Provenance: each value below was estimated by a machine-learned model emulating the named method, and none was calculated or measured. Some random noise has been added.

The ML-predicted HSE06 prediction for the pairing energy (isolated neutral defects minus neutral pair, positive if bound) of a pair of adjacent defects in fluorite CaF2 comprising a single Pt interstitial and a single H interstitial is 1.95 eV.
Next is the B interstitial at the Si(001) face beneath a layer of amorphous ScTaO4 (remark: an idealized interface; a learned potential made the glass), where ML-predicted r2SCAN puts the interfacial segregation energy at -3.0 eV.
System: an interstitial N atom trapped by the Te2V cluster in Ge; functional: ML-predicted HSE06; capture energy (drop in energy on adding one neutral interstitial to the neutral cluster): about 2.3 eV.
Next is Br substituting for O with the Zn interstitial as its nearest neighbour in rutile TiO2, where ML-predicted HSE06 puts the defect-pair binding energy (all species neutral, positive for attraction) at -0.7 eV.
Next is the Mo(110)/C-ended W2C(110) (ζ-Fe2N structure) junction incorporating 11.3 Cl atoms per square nanometre (remark: this method has passed no lab check, and failed one on pairs that react), where ML-predicted r2SCAN+rVV10 puts the interfacial work of separation (both surfaces relaxed, impurity retained by the one that binds it more strongly) at 1.1 J/m2.
For Cu at an interstitial site and Co occupying one Si site on neighbouring sites in Si (Fd-3m), ML-predicted HSE06 gives the neutral complex binding energy as 1.7 eV.
The table lists the ML-predicted HSE06 interstitial trapping energy for Si (Fd-3m) containing an interstitial Ru atom attached to a monovacancy with four Sn substituted in its first shell (remark: all defects neutral) as about 2.3 eV.
ML-predicted r2SCAN+rVV10 | Ga(010) on rutile-type TiO2(110) with N at 1.33 monolayer coverage where the two meet (remark: this method failed a lab check: a work of adhesion's change between two substrates) | relaxed adhesion energy (work per area to split the interface, minimized over which surface keeps the impurity) | about 0.6 J/m2
If you need the relaxed interfacial work of separation for Cu(111) on SrF2(110) (fluorite structure) with Cl at a dose of 1.2e15 cm^-2 where the two meet (remark: this method failed a lab check: a work of adhesion's change between two substrates), ML-predicted r2SCAN+rVV10 gives 0.3 J/m².
As for the Co(0001)/bixbyite-type Y2O3(110) interface with a sheet density of 6.3e14 F atoms per cm² (remark: not checked against measurements), the work of separation with ML-predicted r2SCAN comes out at about 1.5 J/m2.
